- K₂IrF₅ in P4/mmm: ML-r²SCAN (remark: without LO-TO splitting) top optical phonon 566 cm⁻¹
- CaCrAs2O7 in Cc: ML-PBEsol+U (remark: without LO-TO splitting) top optical phonon 889 cm⁻¹
- B2O3 in C2/m: ML-r²SCANh (remark: without LO-TO splitting) top optical phonon 1539 cm⁻¹
- Ba₃TiMoO₈ in R3m: ML-r²SCAN (remark: without LO-TO splitting) top optical phonon 891 cm⁻¹
- CsCuTiSeS₂ in Cmcm: ML-r²SCAN+rVV10 (remark: without LO-TO splitting) top optical phonon 348 cm⁻¹
- K3AsO4 in P2/c: ML-r²SCANh (remark: without LO-TO splitting) top optical phonon 833 cm⁻¹
- CuCrS2 in Pna21: ML-r²SCAN (remark: without LO-TO splitting) top optical phonon 387 cm⁻¹
- Ag2ZnZrS4 in I-4: ML-HSE (remark: without LO-TO splitting) top optical phonon 384 cm⁻¹
- SrAu₂(SO₄)₄ in C2/c: ML-r²SCAN (remark: without LO-TO splitting) top optical phonon 1319 cm⁻¹
- Sr₂(CN₂)Cl₂ in C2/m: ML-r²SCAN (remark: without LO-TO splitting) top optical phonon 2096 cm⁻¹
- RbCaI₃ in Pnma: ML-r²SCAN (remark: without LO-TO splitting) top optical phonon 192 cm⁻¹
- Rb3K5H8 in R-3m: ML-r²SCAN (remark: without LO-TO splitting) top optical phonon 853 cm⁻¹
- NaGdMo2O8 in C2/m: ML-HSE (remark: without LO-TO splitting) top optical phonon 963 cm⁻¹
- RbNa₂Zn₃F₁₈ in Cmmm: ML-r²SCAN (remark: without LO-TO splitting) top optical phonon 674 cm⁻¹
- KSrBiWO₆ in P4₂/nnm: ML-r²SCAN (remark: without LO-TO splitting) top optical phonon 850 cm⁻¹
- SrV₄Te₈ in R3̄m: ML-r²SCAN+rVV10 (remark: without LO-TO splitting) top optical phonon 244 cm⁻¹
- ordered SnZr₀.₄Ti₀.₆O₃ in Pmm2: ML-r²SCANh (remark: without LO-TO splitting) top optical phonon 796 cm⁻¹
- YFeF5 in C2/c: ML-r²SCAN+U (remark: without LO-TO splitting) top optical phonon 548 cm⁻¹
- Al₄CuNiO₈ in P1̄: ML-r²SCAN+U (remark: without LO-TO splitting) top optical phonon 782 cm⁻¹
- Cu₂CdGeSe₂S₂ in C2: ML-r²SCAN+rVV10 (remark: without LO-TO splitting) top optical phonon 358 cm⁻¹
- PdInTe₂ in R3m: ML-r²SCAN (remark: without LO-TO splitting) top optical phonon 177 cm⁻¹
- ordered Ta₁.₅Nb₁.₅Sn₀.₅Ge₀.₅O₈ in C2: ML-r²SCANh (remark: without LO-TO splitting) top optical phonon 923 cm⁻¹
- Zr9Ni2As4 in P4/mbm: ML-r²SCAN (remark: without LO-TO splitting) top optical phonon 279 cm⁻¹
- SrZnCo(PO4)2 in P-1: ML-r²SCAN+U (remark: without LO-TO splitting) top optical phonon 1150 cm⁻¹